Values estimated by a neural network:

Crystal; Space group; Case; Functional; Remark; (0/-1) defect level above the top of the valence band [eV]
BeGeN2; #122; C-on-N substitution (C_{N}); ML-r²SCAN with HSE06 band edges; further charges may be stable; 1.67